Predictions of a model fitted to DFT for possibly hypothetical materials (not simulated directly):

At the ML-DFT (r2SCAN) level, a (001)-oriented surface of Ag₄ZnP₁₂ (space group P2₁) shows a surface formation energy of 0.54 J/m2.